Within ML-DFT-r2SCAN, monoclinic CaGa$_4$O$_7$ [C2/c, monoclinic] (at 300 K) is found to have a lattice thermal conductivity of 7.0 W/(m K). Within ML-r²SCAN+rVV10, Cs2O [Fm-3m] (at 300 K) is found to have a lattice thermal conductivity of 1.62 W/(m K). Within ML-r²SCAN+rVV10, rhombohedral Cd$_3$P$_2$Se$_2$Th [R3m, rhombohedral] (at 300 K) is found to have a lattice thermal conductivity of 4.0 W/(m K). Within ML-DFT-r2SCAN, monoclinic B$_7$LaMo$_4$O$_{24}$ [P2$_1$, monoclinic] (at 300 K) is found to have a lattice thermal conductivity of 1.16 W/(m K). rhombohedral Br$_5$Gd$_3$O$_{20}$Te$_5$Y$_2$ [R3, rhombohedral] (at 300 K) was studied in ML-DFT-r2SCAN, where its lattice thermal conductivity equals 0.95 W/(m K). Within ML-r²SCAN+U, Bi2CdMnO6 [R3] (at 300 K) is found to have a lattice thermal conductivity of 2.30 W/(m K). orthorhombic Ac$_2$B$_4$BaO$_{10}$ [Cmcm, orthorhombic] (at 300 K) was studied in ML-DFT-r2SCAN, where its lattice thermal conductivity equals 2.74 W/(m K). spinel Cr$_2$HgS$_4$ (at 300 K) was studied in ML-DFT-r2SCAN, where its lattice thermal conductivity equals 5.9 W/(m K). Within ML-DFT-r2SCAN, monoclinic CuO$_8$W$_2$Y [C2/c, monoclinic] (at 300 K) is found to have a lattice thermal conductivity of 2.16 W/(m K). tetragonal CdCu$_2$O$_4$ [I4$_1$/a, tetragonal] (at 300 K) was studied in ML-DFT-r2SCAN, where its lattice thermal conductivity equals 8.9 W/(m K). Within ML-r²SCAN+U, tetragonal Fe$_2$MgO$_8$Si$_2$Zn [I$\bar{4}$m2, tetragonal] (at 300 K) is found to have a lattice thermal conductivity of 6.0 W/(m K). Within ML-r²SCAN+rVV10, orthorhombic BaCaMgP$_2$ [Cmc2$_1$, orthorhombic] (at 300 K) is found to have a lattice thermal conductivity of 3.09 W/(m K). tetragonal C$_2$HgMnO$_6$ [P$\bar{4}$, tetragonal] (at 300 K) was studied in ML-r²SCAN+U, where its lattice thermal conductivity equals 1.72 W/(m K). Within ML-DFT-r2SCAN, orthorhombic CeHf$_3$Li$_8$N$_8$ [Aea2, orthorhombic] (at 300 K) is found to have a lattice thermal conductivity of 5.7 W/(m K). triclinic Ba$_4$Mn$_2$O$_5$S$_5$Te$_2$ [P$\bar{1}$, triclinic] (at 300 K) was studied in ML-DFT-r2SCAN, where its lattice thermal conductivity equals 1.20 W/(m K). Within ML-DFT-r2SCAN, monoclinic Lu$_2$Mn$_2$O$_7$ [C2/m, monoclinic] (at 300 K) is found to have a lattice thermal conductivity of 5.8 W/(m K).